Estimates for ideal, clean interfaces

We ran ML-r2SCAN+rVV10 on tetragonal ZnGa2Se4(100) grown on orthorhombic CaTiO3(010) and found that its work of separation W_sep is 0.36 J m⁻². When I4/mcm Cr5B3(112) on R-3m CaCN2(11-20) is calculated with ML-r2SCAN+rVV10 (remark: this method failed a lab check: work of separation), the work of separation W_sep is 1.41 J m⁻².